Estimates for ideal, clean interfaces

ML-r²SCAN+rVV10 run on orthorhombic CaSO4 (001)/rhombohedral Cs2O (0001) finished: work of separation = 0.31 J m⁻²
ML-r²SCAN+rVV10 run on P-3m1 La2O2S(01-11) on Fm-3m Rb2O(110) finished: work of separation = 0.7 J m⁻²
ML-r²SCAN+rVV10 run on trigonal SrMg2Sb2 (0001)/NaCl-type LuN (100) finished: work of separation = 0.87 J m⁻²
ML-r²SCAN+rVV10 run on cubic LaZn (100)/orthorhombic NiSi (011) finished: work of separation = 3.03 J m⁻²
ML-r²SCAN+rVV10 run on tetragonal CuAl2 (110)/α-Al (110) finished: work of separation = 1.88 J m⁻²
ML-r²SCAN+rVV10 run on Cmc21 Al4CO4(010) on I4/mmm Ca4P2O(001) finished: work of separation = 0.69 J m⁻²
ML-r²SCAN+rVV10 run on tetragonal Ba2TiSi2O8 (100)/orthorhombic OsP2 (010) finished: work of separation = 0.99 J m⁻²
ML-r²SCAN+rVV10 run on orthorhombic Y3Ge4 (001)/orthorhombic BaCu2Se2 (100) (remark: this method failed a lab check: work of separation) finished: work of separation = 2.29 J m⁻²
ML-r²SCAN+rVV10 run on tetragonal Ni3P (100)/face-centered cubic Ag (100) finished: work of separation = 2.28 J m⁻²
ML-r²SCAN+rVV10 run on fcc Rh (100)/α-W (111) finished: work of separation = 5.51 J m⁻²
ML-r²SCAN+rVV10 run on cubic K2PdCl6 (111)/orthorhombic SrGa2Te4 (010) finished: work of separation = 0.51 J m⁻²
ML-r²SCAN+rVV10 run on Pb (001) coating on NiSi2 (110) (fluorite structure) (remark: this method has passed no lab check, and failed one on pairs that react) finished: work of separation = 1.12 J m⁻²